Surrogate-model predictions

The Sc-on-Zr substitution next to F substituting for O in Hf0.5Zr0.5O2 in hafnia's polar orthorhombic form, with Hf and Zr in alternate (001) planes was studied in ML-HSE06, where its binding energy with the Fermi level at the conduction band's bottom equals 0.12 eV. A hydrogen interstitial defect next to a vanadium interstitial defect in GaP was studied in surrogate DFT-HSE06, where its pairing energy (H_i^-1 + vanadium_i^+1 ⇌ (H_i-vanadium_i)^0, positive if bound) equals 1.53 eV. Within ML-HSE06, Sr on B's site next to interstitial Na in h-BN [P63/mmc] is found to have an energy lowering upon pairing, Sr_B(-1) + Na_i(0) → Sr_B–Na_i(-1) of 2.81 eV. C on O's site next to interstitial Cu in polar orthorhombic HfO2 was studied in estimated HSE06, where its binding energy (positive if they attract) (C_O(-2) + Cu_i(-1) → C_O–Cu_i(-3)) equals 0.64 eV. A complex of a K_i interstitial and a N interstitial in diamond-cubic Ge was studied in ML-HSE06, where its binding energy (positive if they attract) (K_i(+1) + N_i(0) → K_i–N_i(+1)) equals 0.56 eV. Ni migration by the interstitial mechanism in InP [F-43m] (zinc-blende, charge +1) was studied in surrogate HSE06, where its migration enthalpy equals 0.58 eV. The first-neighbour pair formed by a single Fe atom replacing Al and C on the O sublattice in α-Al2O3 was studied in surrogate HSE06, where its fixed-charge binding energy (q = -3) equals -0.31 eV. The N_Sb substitutional defect next to Hf substituting for Ga in zinc-blende GaSb was studied in surrogate HSE06, where its binding energy (positive if they attract) (Hf_Ga(+1) + N_Sb(0) → Hf_Ga–N_Sb(+1)) equals 0.35 eV. Vacancy-mediated Lu_Y (V_Y partner), q = -3 in YOF (rhombohedral) was studied in ML-estimated r2SCAN, where its migration barrier equals 3.11 eV. Within estimated HSE06, a single As atom replacing Si and the Ag_C substitutional defect on neighbouring sites in 4H-SiC is found to have an energy gain upon Ag_C(-2) + As_Si(+1) → Ag_C–As_Si(-1) of 1.75 eV. Within surrogate HSE06, In on Mo's site next to Ti on Mo's site in 2H-MoS2 is found to have a complex binding energy with E_F at the valence band's top of 0.13 eV. Within surrogate HSE06, a vacancy of Si next to interstitial C in diamond cubic Si [Fd-3m] is found to have an equilibrium binding energy at mid-gap of 3.23 eV. Within surrogate HSE06, a single Ga atom replacing N as a nearest neighbour of Ge substituting for Si in β-Si3N4 (remark: shallow levels aren't counted) is found to have a ε(+1/0) referenced to the valence band edge of 2.09 eV. Within ML-estimated r2SCAN, Mg_i in charge state 0 in AlN (wurtzite) is found to have a migration barrier of 1.3 eV. Within ML-HSE06, In at a Ga site paired with W on the Ga site in zinc-blende GaAs (remark: shallow levels aren't counted) is found to have a E(+1/0) − E_VBM of 1.01 eV. The nearest-neighbour configuration of C substituting for O and the Hf-on-Cu substitution in cuprite Cu2O was studied in surrogate HSE06 (remark: shallow levels aren't counted), where its 0/-1 ionization level above the VBM equals 1.36 eV. Na on In's site next to O on In's site in bixbyite In2O3 was studied in ML-HSE06 (remark: shallow levels aren't counted), where its +1/0 ionization level above the VBM equals 0.65 eV. Within surrogate HSE06, a single C atom replacing Ga and the Y-on-Ga substitution on neighbouring sites in wurtzite GaN [P63mc] is found to have a binding energy evaluated at mid-gap of 0.6 eV. Within ML-estimated HSE06, Ge at a site normally held by Sc immediately neighbouring the Ga_O substitutional defect in cubic Sc2O3 [Ia-3] (remark: shallow levels aren't counted) is found to have a transition level for +1/0 relative to the VBM of 3.03 eV. Substitutional Br on the Si sublattice diffusing with a Si vacancy in NiSi (orthorhombic) was studied in estimated r2SCAN, where its migration barrier equals 1.56 eV. Within ML-estimated HSE06, a nearest-neighbor pair of silicon in place of one oxygen atom and arsenic on the oxygen site in litharge-type SnO is found to have a binding energy with pair and constituents neutral of 1.15 eV. Within estimated HSE06, the 1NN complex of a single In atom replacing Ge with the N interstitial in quartz-type GeO2 (remark: shallow levels aren't counted) is found to have a position of the +2/+1 level above the VBM of 0.25 eV. Cl on O's site next to P on Zr's site in monoclinic ZrO2 [P21/c] was studied in estimated HSE06 (remark: shallow levels aren't counted), where its transition level above valence band (-2/-3) equals 5.11 eV. A F atom occupying an O site next to a Zn atom at an interstitial site in wurtzite ZnO [P63mc] was studied in ML-predicted HSE06 (remark: shallow levels aren't counted), where its (+3/+1) level measured from the valence band maximum equals 2.13 eV. Within ML-predicted r2SCAN, W(i) [+4] in zinc-blende ZnTe is found to have an energy barrier for diffusion (excluding formation) of 1.53 eV. Within surrogate HSE06, a complex of O replacing a N atom and a missing O atom in orthorhombic Si2N2O (remark: shallow levels aren't counted) is found to have a ε(0/-1) − E_V of 4.44 eV. Within estimated HSE06, Mo on Ga's site next to interstitial H in beta-Ga2O3 (remark: shallow levels aren't counted) is found to have a ε(+3/+2) referenced to the valence band edge of 1.67 eV. F_O bound to a nearest-neighbour O vacancy carrying total charge +1 in SrTiO3 (tetragonal) was studied in ML-r2SCAN, where its diffusion barrier equals 2.1 eV. Interstitial Al carrying total charge +1 in ZrSiO4 [I41/amd] (zircon-type) was studied in surrogate r2SCAN, where its activation energy for migration equals 1.3 eV. P on the C site paired with a Ni interstitial in diamond (C) was studied in ML-HSE06, where its pair binding energy at total charge +1 equals 0.06 eV. Ge on Si's site next to Sb on Si's site in α-quartz SiO2 [P3221] was studied in ML-predicted HSE06, where its binding energy associated with Ge_Si(-1) + Sb_Si(-1) → Ge_Si–Sb_Si(-2) equals -0.22 eV. Within surrogate HSE06, Zn occupying one Ca site and interstitial Be side by side in CaF2 [Fm-3m] (remark: shallow levels aren't counted) is found to have a transition level above valence band (0/-2) of 8.52 eV.